Surrogate-model predictions.

ML-r²SCAN+U run on tetragonal BaNd2P2O7 (I4/mmm), paired Ba-on-Nd and Nd-on-Ba antisites, charge: 0 finished: energy to exchange two nearby atoms = 1.2 eV
ML-r²SCAN+rVV10 run on monoclinic rubidium potassium protactinium sulfide Rb2KPaS4 (P2/m) (remark: without LO-TO splitting) finished: highest zone-center phonon = 319 cm⁻¹
ML-DFT-r2SCAN run on Zr2MoRu (P4/mmm), (100) surface finished: work function = 3.5 eV
ML-r²SCAN+rVV10 run on monoclinic C8H6N2O (P21/c) finished: predicted band gap = 2.7 eV
an ML model of a learned potential run on amorphous Si60Sc32Al8 oxide finished: density = 2.7 g/cm³
an ML model of a dielectric-dependent hybrid + spin-orbit coupling run on NaSbO3/Ba0.5Sr0.5Sn0.25Ti0.75O3 heterojunction on a (001) KTaO3 substrate (remark: this method failed a lab check) finished: electron barrier from the first layer into the second = 1.4 eV
ML-DFT-r2SCAN run on tetragonal tungsten aluminum silicide W2AlSi2 (P4/mbm), (2 0 1) surface plane finished: work function = 4.6 eV
ML-HSE06 + spin-orbit coupling run on In0.3125Ga0.6875As0.1875P0.8125/AlP heterojunction on a (001) GaAs substrate (remark: this method failed a lab check) finished: hole barrier from the first layer into the second = 0.6 eV
ML-r²SCAN+rVV10 run on P21/m MoTe2(001) on Pnma LaFeO3(100) (remark: this method failed a lab check) finished: work of separation = 0.4 J/m²
ML-DFT-r2SCAN run on triclinic intermetallic YGa7Ag13Au3 (P-1) finished: bulk modulus = 98 GPa
ML-DFT-r2SCAN run on orthorhombic strontium tin oxide Sr2SnO4 (Pna21), paired Sn-on-Sr and Sr-on-Sn antisites, charge: 0 finished: energy to exchange two nearby atoms = 3.5 eV
ML-r²SCAN+rVV10 with HSE06 band edges run on film of defect chalcopyrite ZnIn2Se4(001) on tetragonal CuGaSe2(103), lattice match 4 finished: valence offset (film less substrate) = -0.6 eV
ML-DFT-HSE06 run on LaMg3P3 (R-3) finished: electronic permittivity = 7.9
ML-DFT-r2SCAN run on monoclinic lithium yttrium protactinium sulfide Li2Y2PaS6 (C2/m) finished: predicted band gap = 0.5 eV
ML-DFT-r2SCAN run on orthorhombic AlSbO4 (Imma), (1 0 1) surface plane finished: ionization energy = 7.2 eV
an ML model of a dielectric-dependent hybrid + spin-orbit coupling run on β-Ga2O3/β-AlGaO3 on β-Al1.25Ga0.75O3(001) (remark: this method failed a lab check) finished: hole barrier from the first layer into the second = 0.1 eV